Machine-learning estimates, not calculations

We ran estimated r2SCAN on substitutional C on the Te sublattice diffusing with a Te vacancy with charge -2 in zinc-blende CdTe and found that its energy barrier for diffusion (excluding formation) is 1.84 eV.

We ran ML-predicted r2SCAN on Pd(i) in the 0 charge state in rutile TiO2 and found that its migration barrier is 0.8 eV.

We ran ML-estimated HSE06 on the +1 state of N on interstitial sites in Al2O3 (corundum) and found that its migration barrier is 2.34 eV.

When the Na_Co–V_Co complex in CoSi2 (fluorite-type) is calculated with ML-r2SCAN, the migration energy is 2.61 eV.

When N_int [-3] in monoclinic HfO2 is calculated with surrogate r2SCAN, the kinetic barrier to long-range diffusion is 2.07 eV.

When substitutional Mn on the Ga sublattice diffusing with a Ga vacancy, q = -4 in GaAs (zinc-blende) is calculated with ML-r2SCAN, the hopping barrier for long-range diffusion is 2.01 eV.

We ran surrogate r2SCAN on diffusing Fe interstitials [+2] in rhombohedral LaAlO3 and found that its hopping barrier for long-range diffusion is 2.16 eV.

We ran ML-predicted HSE06 on Sb atom at an interstitial site with charge -1 in diamond and found that its migration barrier is 5.79 eV.

When diffusing Ti interstitials carrying total charge +1 in Si3N4 (β-phase) is calculated with ML-estimated HSE06, the migration enthalpy is 0.95 eV.

We ran surrogate r2SCAN on interstitial Pt diffusion in GeO2 in P3121 (α-quartz, charge +1) and found that its energy barrier for diffusion (excluding formation) is 0.75 eV.

When diffusing In interstitials in charge state +1 in ZnSe (zinc-blende) is calculated with ML-estimated r2SCAN, the rate-limiting migration barrier is 0.92 eV.

When interstitial P diffusion in BeO in P63mc (wurtzite, charge -1) is calculated with ML-HSE06, the rate-limiting migration barrier is 1.5 eV.

We ran ML-r2SCAN on the interstitial H atom, q = -1 in InGaZnO4 (ordered crystalline) and found that its migration barrier is 0.92 eV.

When mobile interstitial Ge in the 0 charge state in ZrSiO4 (zircon-type) is calculated with surrogate r2SCAN, the migration enthalpy is 0.39 eV.

We ran ML-predicted HSE06 on Ta(i) [-1] in BAs (zinc-blende) and found that its hopping barrier for long-range diffusion is 2.72 eV.

We ran estimated r2SCAN on As migration by the vacancy mechanism in Y3Al5O12 in Ia-3d (garnet, on O's site, paired with a vacancy of O, charge -1) and found that its migration barrier is 3.66 eV.

We ran ML-r2SCAN on Hf(i)^+4 in ZnS in F-43m (zinc-blende) and found that its kinetic barrier to long-range diffusion is 1.86 eV.

When Al_int in the +3 charge state in SiGe (ordered zinc-blende) is calculated with ML-r2SCAN, the long-range migration barrier is 0.92 eV.

When interstitial chromium diffusion in AlN in P63mc (wurtzite, charge +2) is calculated with ML-predicted r2SCAN, the energy barrier for diffusion (excluding formation) is 2.43 eV.

We ran ML-estimated HSE06 on interstitial Sc, q = +3 in wurtzite GaN and found that its hopping barrier for long-range diffusion is 1.58 eV.

We ran surrogate HSE06 on interstitial Fe atoms in charge state +3 in SiC (4H) and found that its migration barrier is 2.84 eV.

When Sc atom at an interstitial site in the +3 charge state in InP in F-43m (zinc-blende) is calculated with ML-r2SCAN, the energy barrier for diffusion (excluding formation) is 1.59 eV.

We ran ML-r2SCAN on interstitially diffusing As, q = +1 in Ga2O3 in C2/m (β-phase) and found that its migration energy is 0.54 eV.

We ran estimated r2SCAN on Mo atom at an interstitial site carrying total charge +3 in In2O3 (bixbyite) and found that its hopping barrier for long-range diffusion is 1.7 eV.